Surrogate-model predictions

{"formula": "ferroelectric orthorhombic HfO2", "case": "complex formed by substitutional Ti on the Hf site and substitutional Ca on the Hf site", "xc": "ML-predicted HSE06", "pair binding energy for (Ca_Hf-Ti_Hf) (q = -2) from Ca_Hf (q = -2) + Ti_Hf (q = 0) (positive means attraction) [eV]": 0.28}
{"formula": "3C-SiC", "sg": "F-43m", "case": "complex formed by O in an interstitial position and F in an interstitial position", "xc": "surrogate HSE06", "pair binding energy for Fermi level at the valence band maximum (positive means attraction) [eV]": 0.97}
{"formula": "alpha-Al2O3", "case": "complex formed by Co in an interstitial position and substitutional N on the O site", "xc": "surrogate HSE06", "remark": "shallow levels aren't counted", "trap level Et − Ev (+1/0) [eV]": 4.3}
{"formula": "monoclinic ZrO2", "sg": "P21/c", "case": "Nb on Zr's site next to Nb on Zr's site", "xc": "estimated HSE06", "pair binding energy for (Nb_Zr-Nb_Zr) (q = -2) from Nb_Zr (q = -1) + Nb_Zr (q = -1) (positive means attraction) [eV]": -0.1}